compound	symmetry	system	method	remark	result
NbSbO4	Pna21	W on Nb's site, in the growth that favours it most	ML-r2SCAN with HSE06 band edges	further charges may be stable	defect formation enthalpy with the Fermi energy at midgap -0.8 eV
triclinic Th7SiO16	P1	native Si interstitial, growth conditions most conducive to defect formation	ML-r2SCAN with HSE06 band edges	further charges may be stable	defect formation enthalpy with the Fermi energy at midgap 0.8 eV
rhombohedral MnVO3 (manganese vanadium oxide)	R-3	substitutional Co on the vanadium site	an ML model of the study of a defect (r2SCAN, against HSE06's band edges)	further charges may be stable	E_form (mid-gap Fermi level, growth conditions favoring the defect) 1.0 eV
hexagonal MgTe (magnesium telluride)	P6_3/mmc	substitutional As on the Te site, growth conditions most conducive to defect formation	ML-r2SCAN+rVV10 with HSE06 band edges	further charges may be stable	defect formation enthalpy with the Fermi energy at midgap 0.6 eV
Zr3Sn2Se8	C2/m	Al on Zr's site, in the growth that favours it most	ML-r2SCAN+rVV10 with HSE06 band edges	further charges may be stable	defect formation enthalpy with the Fermi energy at midgap 0.3 eV
orthorhombic Cd2ZnO3 (cadmium zinc oxide)	Imm2	substitutional Li on the Cd site, growth conditions most conducive to defect formation	ML-r2SCAN with HSE06 band edges	further charges may be stable	defect formation enthalpy with the Fermi energy at midgap 1.3 eV
tetragonal SnHg2SiP4	I-4	Si antisite on the Sn site, growth conditions most conducive to defect formation	ML-r2SCAN with HSE06 band edges	further charges may be stable	defect formation enthalpy with the Fermi energy at midgap 0.1 eV
rhombohedral Ge2TeS	R3m	native Te interstitial, growth conditions most conducive to defect formation	ML-r2SCAN+rVV10 with HSE06 band edges	further charges may be stable	defect formation enthalpy with the Fermi energy at midgap 1.0 eV
rhombohedral NaErS2 (sodium erbium sulfide)	R-3m	substitutional P on the S site, growth conditions most conducive to defect formation	ML-r2SCAN with HSE06 band edges	further charges may be stable	defect formation enthalpy with the Fermi energy at midgap 1.2 eV
tetragonal Cd2OSe	I-42d	H interstitial	an ML model of the study of a defect (r2SCAN, against HSE06's band edges)	further charges may be stable	E_form (mid-gap Fermi level, growth conditions favoring the defect) -0.2 eV
monoclinic HfTiO4 (hafnium titanium oxide)	P2/c	substitutional F on the O site, growth conditions most conducive to defect formation	ML-r2SCAN with HSE06 band edges	further charges may be stable	defect formation enthalpy with the Fermi energy at midgap -1.2 eV
InAl3As4	P-43m	Mg on In's site, in the growth that favours it most	ML-r2SCAN with HSE06 band edges	further charges may be stable	defect formation enthalpy with the Fermi energy at midgap 0.2 eV